Approximate values: calculated results with some random noise added.

The entry for P for Si in plane 1 (site 1, with 2 Ge and 2 Si as neighbours) at a contact of amorphous Ti0.33(Si,Ge)0.67 on Si0.5Ge0.5, sample 2 records the approximate r2SCAN (VASP, relaxed) energy of segregation from the bulk as about -1.00 eV.
Result for aluminum replacing silicon at site 1 (surrounded by 2 Ge and 2 Si) in atomic layer 3 of sample 3 of an amorphous Ti0.50(Si,Ge)0.50 contact on Si0.5Ge0.5, approximate r2SCAN (Ansatz, on VASP's structure) level, energy of segregation from the bulk: about -0.37 eV.
Approximate r2SCAN (Ansatz, on VASP's structure, k points: 4) energy of segregation from the bulk for the As impurity occupying Si site 3 in atomic plane 2 of an amorphous Ti0.62(Si,Ge)0.38 contact to Si0.5Ge0.5 (sample 2, neighbouring atoms: 1 Ti, 2 Ge and 2 Si): about -0.73 eV.
The energy of segregation from the bulk that approximate HSE06 + SOC assigns to the phosphorus dopant replacing silicon at film site 10, next to 4 Ti and 4 Si atoms, in sample 6 of an amorphous Ti0.50Si0.50 contact to silicon is -0.9 eV.
Approximate r2SCAN (VASP, relaxed, cutoff ev: 450, datasets: semicore) predicts the energy of segregation from the bulk for B substituting for Ge in the amorphous Ti0.50(Si,Ge)0.50 contact film on Si0.5Ge0.5 (site 5 with 2 Ti, 2 Ge and 2 Si neighbors, wide sample 9) to be 0.0 eV.
Turning to sample 3 of the a-Ti0.50(Si,Ge)0.50/Si0.5Ge0.5 contact stack with B-for-Ge substitution in the amorphous layer (site 3, local environment: 5 Ti, 2 Ge), the approximate r2SCAN (VASP, relaxed) energy of segregation from the bulk amounts to 0.32 eV.
In the approximate r2SCAN (VASP, relaxed) description of sample 2 of the a-Ti0.50(Si,Ge)0.50/Si0.5Ge0.5 contact stack with Se-for-Ge substitution in the amorphous layer (site 1, local environment: 3 Ti, 3 Ge), the energy of segregation from the bulk is about -2.4 eV.
The value we adopt for the approximate HSE06 + SOC energy of segregation from the bulk of Sn for Si in plane 2 (site 4, with 1 Ti and 4 Si as neighbours) at a contact of amorphous Ti0.50Si0.50 on Si, sample 15 is about -0.1 eV.
For In for Si in plane 4 (site 1, with 4 Si as neighbours) at a contact of amorphous Ti0.50Si0.50 on Si, sample 11, we find the approximate r2SCAN (VASP, relaxed, k points: 4, spin orbit: False) energy of segregation from the bulk to be about -0.6 eV.
Density functional theory with approximate HSE06 + SOC puts the energy of segregation from the bulk for sample 4 of the contact of amorphous Mo0.33Si0.67 on silicon with Si replaced by In at plane 5, site 1 (4 Si neighbours) at about -0.34 eV.
For reference, the approximate r2SCAN (VASP, unrelaxed, spin orbit: False) energy of segregation from the bulk for In for Si in plane 1 (site 1, with 2 Ti and 3 Si as neighbours) at a contact of amorphous Ti0.50Si0.50 on Si, wide sample 1 is about -0.7 eV.
For P for Si in plane 2 (site 1, with 3 Ge and 1 Si as neighbours) at a contact of amorphous Ni0.50(Si,Ge)0.50 on Si0.5Ge0.5, sample 4, the energy of segregation from the bulk expected from approximate r2SCAN (VASP, relaxed, k points: 4) is -1.4 eV.
For the energy of segregation from the bulk of sample 4 of the contact of amorphous Ti0.33Si0.67 on silicon with Si replaced by In at plane 2, site 1 (4 Si neighbours), approximate r2SCAN (VASP, relaxed, spin orbit: False) yields about -0.42 eV.
The energy of segregation from the bulk obtained with approximate HSE06 + SOC for the aluminum dopant replacing silicon at film site 5, next to 6 Ti and 2 Si atoms, in sample 6 of an amorphous Ti0.50Si0.50 contact to silicon is -0.5 eV.
